Surrogate-model predictions for real and hypothetical materials (not simulated directly):

the (102) Y6Sc9Mn5Ru20 surface (#123) was studied in ML-RPBE, where its N adsorption energy (RPBE) equals -1.71 eV.
TiAl on Si(001) was studied in ML-r2SCAN with HSE06 band edges (remark: this method failed a lab check), where its Schottky barrier to the conduction band equals 0.29 eV.
Within ML-r2SCAN+rVV10, C2/c SrGeO3(11-1) on R-3m RbDyS2(10-14) (remark: this method failed a lab check) is found to have a work per unit area to separate the interface into two free surfaces of 0.65 J/m^2.
Within ML-r2SCAN meta-GGA, Na6MnN3 (#193) is found to have a formation enthalpy of -0.14 eV per atom.
Within ML-r2SCAN with HSE06 band edges, a silicon interstitial in VCoSi (#216) (at the defect's most favorable μ limit) (remark: further charges may be stable) is found to have a formation energy ΔEf with the Fermi level at the center of the bandgap of 3.63 eV.
Au6Pt5 (#1) was studied in ML-r2SCAN meta-GGA, where its formation enthalpy equals 0.04 eV per atom.
AmZn3As3 (#194) was studied in ML-r2SCAN, quasi-harmonic to first order, where its r²SCAN orientation-averaged coefficient of linear thermal expansion at 300 K equals 13.5 ppm/K.
Within ML-r2SCAN+rVV10, AuInMoS4 (P-3) is found to have an electron effective mass of 0.67 mₑ.
Hg3P4 (#43) was studied in ML-r2SCAN+rVV10, where its electron effective mass equals 0.28 mₑ.
Within ML-r2SCAN meta-GGA, ErMnNi4 (#216) is found to have a shear modulus of elasticity of 67 GPa.
Ru2TaO6 (#136) was studied in ML-r2SCAN meta-GGA, where its shear modulus of elasticity equals 98 GPa.
Within ML-r2SCAN+rVV10, the Ir(111)–Na2O(111) interface (remark: this method failed a lab check) is found to have a reversible work per unit area to separate the interface into two free surfaces of 0.74 J/m^2.
Within ML-r2SCAN meta-GGA, HfCu4Al3 (#166) is found to have a predicted VBM–CBM gap of 0.00 eV.
amorphous Ge30Si23Se25Nb22 was studied in ML-r2SCAN meta-GGA (remark: a learned potential made the glass), where its static relative permittivity εr equals 18.2.
R-3 CaSnF6(01-12) on P-3m1 BaMg2P2(0001) was studied in ML-r2SCAN+rVV10 with HSE06 band edges, where its ΔEv (film relative to the substrate) equals -6.57 eV.
Within ML-r2SCAN meta-GGA, GeSb4O7 (#31) is found to have a high-frequency dielectric constant of 4.77.
Within ML-r2SCAN+rVV10, hexagonal GaN(11-20) with a Cu3TaS4(100) overlayer (remark: this method failed a lab check) is found to have a work per unit area to separate the interface into two free surfaces of 1.00 J/m^2.
the (210) CaAg surface (#62) was studied in ML-r2SCAN meta-GGA, where its E_vac − EF equals 3.05 eV.
The (201) surface of La5Ir2AgIn2 (P4/mbm) was studied in ML-r2SCAN meta-GGA, where its surface energy per unit area equals 0.85 J/m^2.
Within ML-r2SCAN meta-GGA, RhRuPd2 (#225) is found to have a formation enthalpy of 0.17 eV per atom.
AuBi2Se (#166) was studied in ML-HSE06 hybrid DFT, where its predicted VBM–CBM gap equals 0.00 eV.
Within ML-r2SCAN+rVV10, amorphous Sb3Ge6Te91 (remark: a learned potential made the glass) is found to have a Young's modulus of elasticity of 19.3 GPa.
Pr2CrRuO6 (#11) was studied in ML-r2SCAN+U, where its shear modulus of elasticity equals 78 GPa.
Within ML-r2SCAN meta-GGA, Mg4PtPd2 (#166) is found to have a predicted VBM–CBM gap of 0.00 eV.